Crystal; Symmetry; Theory; Result
NaHBrCl; Cm; ML-r2SCAN+rVV10; spacing of the two lowest CBs 1.88 eV
VRu₃Mn₂; P4/mmm; ML-DFT-r2SCAN; imaginary dielectric function ε_2 (interband only) at 0.75 eV 48.4